# A fitted model's guesses for known or invented materials

Ba2Sc2Se5 [Cmce] by ML-r2SCAN+rVV10 → shear modulus of elasticity 26.4 GPa
orthorhombic LaInO3 [Pnma] by ML-DFT-r2SCAN → low-frequency dielectric constant 24.2
film of P63/mmc Ti3AlC2 (0001) on Pm-3m TiRu (110) by ML-r2SCAN+rVV10 (remark: this method failed a lab check) → work of separation W_sep 4.78 J m-2
amorphous ZrBOxNy (Zr:B = 69:31, O:N = 53:47) by ML-r2SCAN with HSE06's shift (remark: a learned potential made the glass; this method failed a lab check) → estimated Tauc optical gap 3.29 eV
La3Ag4P4O2 [I4/mmm] by ML-DFT-r2SCAN (remark: without LO-TO splitting) → highest-frequency Γ mode without LO–TO splitting 446 1/cm
Li7Zn21Cr7In8C [P-6m2] by ML-DFT-r2SCAN → estimated energy band gap 0.00 eV
amorphous Mo0.76Co0.08N0.16 by ML-DFT-r2SCAN (remark: a learned potential made the glass; the modulus is about 15% above a fully relaxed glass's) → Young's modulus (Y) 192 GPa
rhombohedral Tb12Ti3Re5C17S3 [R-3m] by ML-DFT-r2SCAN → bulk modulus K 170 GPa
tetragonal BaPtIn3 [I4mm] by ML-DFT-r2SCAN → formation enthalpy -0.69 eV/atom
amorphous Si93Ge7 oxide by ML-r2SCAN+rVV10 (remark: a learned potential made the glass) → formation energy per atom -2.88 eV/atom
tetragonal Mg8Zn7NiSi16As32 [I-4] by ML-HSEsol → formation enthalpy -0.29 eV/atom
orthorhombic HfPt4Al [Amm2], neutral Al vacancy, Al-rich chemical potentials by ML-DFT-r2SCAN → E_form 3.01 eV
amorphous SiO2/HfO2 with an oxide layer of 75% Sn and 25% B by ML-DFT-r2SCAN (remark: a learned potential made the glass; this method failed a lab check; the HfO2 is largely crystalline) → V_th shift -0.041 V
KTaO3/Bi0.5Y0.5ScO3 heterojunction grown on SrTiO3(001) by an ML model of a dielectric-dependent hybrid+SOC (remark: this method failed a lab check) → conduction-band edge of Y0.5Bi0.5ScO3 above that of KTaO3 1.51 eV
monoclinic SI2O6 [C2/c], N substituting for O by ML-DD-RSH-CAM (remark: further charges may be stable) → (0/-) acceptor level above the valence band 1.86 eV
Pd (100) contact to 1L ZrNCl by ML-r2SCAN+rVV10 with HSE06 band edges (remark: this method failed a lab check) → Schottky barrier to the conduction band 0.20 eV
VPd3 [Pm-3m], (211) surface by ML-DFT-r2SCAN → work function 4.53 eV
monoclinic In4Te5S [Cm], (20-1) facet by ML-r2SCAN+rVV10 → surface energy 0.40 J m-2
film of Immm LiC (011) on P-3m1 MgI2 (0001) by ML-r2SCAN+rVV10 (remark: this method failed a lab check) → work of separation W_sep 0.18 J m-2
Aem2 Bi2TeO5 (100) with a P3121 Te (10-10) overlayer by ML-r2SCAN+rVV10 with HSE06 band edges → valence-band edge of Te above that of Bi2TeO5 1.55 eV
bilayer MnSn2Se4 by ML-r2SCAN+rVV10 (remark: this method failed a lab check) → ideal work of separation 0.360 J m-2
tetragonal CsNa8Br [P4mm] by ML-DFT-r2SCAN → formation enthalpy -0.34 eV/atom
cubic Hf3Pd4Sb4 [P-43m] by ML-DFT-r2SCAN → formation enthalpy -0.75 eV/atom
orthorhombic Sr6PbSiO2 [Cmcm], (121) facet by ML-RPBE → N adsorption energy (RPBE) -0.14 eV